{"compound": "cubic SrS (100) covered by cubic Fe (110)", "method": "ML-r2SCAN+rVV10", "remark": "this method failed a lab check", "work of separation W_sep [J/m²]": 1.1}
{"compound": "Pnma GeSe(001) on P21/c ZnAs2(010)", "method": "ML-r2SCAN+rVV10", "remark": "this method failed a lab check", "work of separation W_sep [J/m²]": 0.4}